Rough figures, taken from calculations and perturbed at random

Crystal & Symmetry & System & Functional & Remark & Result \\
\hline
diamond cubic Si & Fd-3m & Ga on the Si site next to substitutional Sn on the Si sublattice & approximate HSE06 & - & 0/-1 level relative to the VBM 0.42 eV \\
alpha-Al2O3 & R-3c & C_Al-Si_Al complex & approximate HSE06 & - & +1/0 ionization level above the VBM 4.13 eV \\
monoclinic HfO2 & P21/c & C_O-C_O pair & approximate HSE06 & a level of C_O–C_O may be missing & thermodynamic charge transition level (0/-1) from the valence band 4.08 eV \\
Hf0.5Zr0.5O2 in hafnia's polar orthorhombic form, with Hf and Zr in alternate (001) planes & - & Ga on Hf's site next to Sr on Hf's site & approximate HSE06 & the host may rearrange around Ga_Hf–Sr_Hf(-1) & -1/-3 ionization level above the VBM 1.83 eV \\
β-Ga2O3 & - & C_O-Ge_Ga pair & approximate HSE06 & - & ε(+1/0) referenced to the valence band edge 2.62 eV \\
quartz (SiO2) & P3221 & Hf_Si substitution next to Sn in place of one Si atom & approximate HSE06 & the host may rearrange around Hf_Si–Sn_Si(-1) & transition level above valence band (0/-1) 5.8 eV \\
zircon (ZrSiO4) & - & F_O-V_O pair & approximate HSE06 & - & thermodynamic -1/-2 level above the valence band 5.96 eV \\